Task: estimate the ML-r²SCAN result for tetragonal Y$_5$Mg$_2$Zn$_4$Cu$_4$Au$_8$ in I4/mmm, no. 139.
Answer: heat of formation -0.57 eV/atom

Task: estimate the ML-r²SCAN result for monoclinic YPt$_7$Sn$_2$P$_2$ in Pc, no. 7.
Answer: heat of formation -0.74 eV/atom

Task: estimate the ML-r²SCAN result for orthorhombic Mn$_2$Pd$_3$Ag in Cmmm, no. 65.
Answer: heat of formation -0.38 eV/atom

Task: estimate the ML-r²SCAN result for orthorhombic Co$_2$GaB in Pmmn, no. 59.
Answer: heat of formation -0.18 eV/atom

Task: estimate the ML-r²SCAN result for ZnAs2O4 in P21/c.
Answer: heat of formation -1.40 eV/atom

Q: What does ML-r2SCAN+U give for monoclinic Pd$_2$Fe$_2$O$_7$ in C2/m, no. 12?
A: The heat of formation is -0.96 eV/atom.

Q: What does ML-r²SCAN give for orthorhombic Pd$_3$C in Pnma, no. 62?
A: The heat of formation is 0.05 eV/atom.

Task: estimate the ML-r2SCAN+rVV10 result for monoclinic MgGa$_2$SnN$_4$ in Pc, no. 7.
Answer: heat of formation -0.61 eV/atom